Q: What does ML-r2SCAN+rVV10 give for monolayer WSSe (Se side down) on IrTe2?
A: The unrelaxed separation energy per unit area is 0.31 J m-2.

Task: estimate the ML-r2SCAN+rVV10 result for the WSi₂(110)/single-layer PdS₂ junction.
Answer: unrelaxed separation energy per unit area 1.85 J m-2

Q: What does ML-r2SCAN+rVV10 give for monolayer HfS2 on Au(111)?
A: The unrelaxed separation energy per unit area is 0.53 J m-2.

Q: What does ML-r2SCAN+rVV10 give for the Zn(0001)/single-layer ZrSe₂ junction?
A: The unrelaxed separation energy per unit area is 0.56 J m-2.